Estimated by a model fitted to DFT

crystal & space group & system & functional & remark & result \\
\hline
rutile GeO2 & - & complex of a carbon dopant on an oxygen site and an oxygen vacancy & ML-HSE06 & shallow levels aren't counted & transition level above valence band (+8/+6) 0.06 eV \\
2H-MoS2 & No. 194 & complex of a scandium dopant on a molybdenum site and a tin dopant on a molybdenum site & surrogate HSE06 & shallow levels aren't counted & transition level above valence band (-2/-3) 1.03 eV \\
diamond cubic Si & Fd-3m & interstitial C next to interstitial Cr & surrogate HSE06 & shallow levels aren't counted & transition level above valence band (+1/0) 0.25 eV \\
hexagonal La2O3 & No. 164 & complex of an indium dopant on a lanthanum site and an yttrium dopant on a lanthanum site & surrogate HSE06 & shallow levels aren't counted & transition level above valence band (0/-2) 4.67 eV \\
HfSiO4 & No. 141 & complex of an arsenic dopant on an oxygen site and a copper dopant on a hafnium site & ML-HSE06 & shallow levels aren't counted & transition level above valence band (+2/+1) 1.96 eV \\
ceria (CeO2) & - & complex of a carbon dopant on an oxygen site and a zinc dopant on a cerium site & estimated HSE06 & shallow levels aren't counted & transition level above valence band (+6/+4) 0.37 eV \\
theta-Al2O3 & - & complex of a fluorine interstitial defect and an iron interstitial defect & ML-HSE06 & shallow levels aren't counted & transition level above valence band (0/-1) 4.96 eV \\
fluorite CaF2 & - & complex of a boron dopant on a calcium site and a phosphorus dopant on a calcium site & ML-predicted HSE06 & shallow levels aren't counted & transition level above valence band (0/-1) 7.06 eV \\
α-quartz SiO2 & - & complex of an aluminum dopant on a silicon site and a bromine dopant on an oxygen site & ML-HSE06 & shallow levels aren't counted & transition level above valence band (+1/0) 0.63 eV \\
zinc-blende GaAs & F-43m & Se on As's site next to interstitial Li & estimated HSE06 & shallow levels aren't counted & transition level above valence band (+2/0) 1.2 eV \\
wurtzite BeO & P63mc & Hf on Be's site next to Hf on Be's site & ML-HSE06 & shallow levels aren't counted & transition level above valence band (0/-1) 8.26 eV \\
h-BN & No. 194 & complex of an arsenic dopant on a nitrogen site and a tungsten dopant on a boron site & estimated HSE06 & shallow levels aren't counted & transition level above valence band (+2/+1) 1.93 eV \\
beta-Ga2O3 & C2/m & Ca on Ga's site next to a vacancy of O & ML-HSE06 & shallow levels aren't counted & transition level above valence band (+1/-1) 3.27 eV \\
monoclinic ZrO2 & P21/c & P on Zr's site next to interstitial N & ML-estimated HSE06 & shallow levels aren't counted & transition level above valence band (0/-1) 3.33 eV \\
rhombohedral perovskite LaAlO3 & - & complex of a magnesium dopant on an aluminum site and a phosphorus dopant on an oxygen site & ML-predicted HSE06 & shallow levels aren't counted & transition level above valence band (0/-1) 2.61 eV \\
monoclinic HfO2 & - & complex of a copper interstitial defect and a nitrogen interstitial defect & estimated HSE06 & shallow levels aren't counted & transition level above valence band (-2/-4) 5.5 eV \\
4H-SiC & - & complex of a native carbon interstitial and a potassium interstitial defect & surrogate HSE06 & shallow levels aren't counted & transition level above valence band (+2/+1) 0.94 eV \\
rutile SnO2 & No. 136 & complex of a nitrogen dopant on an oxygen site and a fluorine interstitial defect & estimated HSE06 & shallow levels aren't counted & transition level above valence band (+2/+1) 1.11 eV \\
ZnSe & - & complex of an indium dopant on a zinc site and a manganese interstitial defect & ML-estimated HSE06 & shallow levels aren't counted & transition level above valence band (+3/+2) 0.2 eV \\
HfZrO4 & Pc & Al on Hf's site next to interstitial N, an ordered alloy & ML-predicted HSE06 & shallow levels aren't counted & transition level above valence band (+4/+2) 1.2 eV \\
ZrSiO4 & No. 141 & complex of a gallium dopant on a silicon site and a titanium dopant on a silicon site & estimated HSE06 & shallow levels aren't counted & transition level above valence band (-1/-2) 5.46 eV \\
C & Fd-3m & O on C's site next to interstitial F & surrogate HSE06 & shallow levels aren't counted & transition level above valence band (0/-1) 3.66 eV \\
C-type Sc2O3 & - & complex of a nitrogen dopant on an oxygen site and a tin dopant on a scandium site & ML-predicted HSE06 & shallow levels aren't counted & transition level above valence band (+5/+3) 0.93 eV \\
rutile TiO2 & - & complex of a hafnium dopant on a titanium site and an indium dopant on a titanium site & surrogate HSE06 & shallow levels aren't counted & transition level above valence band (+1/0) 0.3 eV \\